Machine-learning estimates, not calculations

According to ML-predicted HSE06, substitutional B on the Zn site in the first coordination shell of the N_O substitutional defect in wurtzite ZnO has a pair binding energy (B_Zn(+1) + N_O(+3) → B_Zn–N_O(+4)) of 0.2 eV.
At the ML-estimated HSE06 level, the As_S-Cl_S complex in bulk 2H-MoS2 shows a binding energy (positive if they attract) (As_S(-1) + Cl_S(0) → As_S–Cl_S(-1)) of 0.06 eV.
According to surrogate HSE06, B substituting for Sc immediately neighbouring the Ga-on-O substitution in bixbyite Sc2O3 (remark: shallow levels aren't counted) has a transition level above valence band (+5/+3) of 1.76 eV.
At the ML-HSE06 level, B on C's site next to Mg on Si's site in 4H-SiC shows a binding energy (positive if they attract) (B_C(0) + Mg_Si(0) → B_C–Mg_Si(0)) of 1.4 eV.